Estimates, from a fitted model

Each compound, then its ML-estimated band-gap energy [eV]
W2YbNaO8 is 4.2
KNb2.6V0.4O8 is 3.2
K2PtI6O18 is 2.4
In3As1.16P1.84 is 1.0
RbH3B2O5 is 6.7
GeSb is 0.63
Eu2H6Be is 1.8
NaZr2Fe3O6 [C2/c] is 1.9
Ca0.84Sr0.16MnO3 is 1.4
Ag3Ce6YbK4S14 is 1.9
Sr0.7Ba0.3Sc2O4 is 5.3
As2MgO10Pd2 [P21/c, #14] is 1.9
HgTmCsSe3 is 2.5
CdAg2P2Si6 is 1.0
CdGa5Ag3Ge6S22 is 2.8
Si0.9Ga0.1 is 1.0
B0.3C0.7N is 4.6
Zn0.95Cd0.05CN2 is 4.1
NiAsHO3 is 3.4
Cd3NSn2O6 is 2.2
AgGe2Br5 is 2.7
CaZnS0.5Se0.5O is 3.4
ordered Rb0.5Na2.5PS4 is 3.6
Al0.76Sb1.24Te3 is 0.57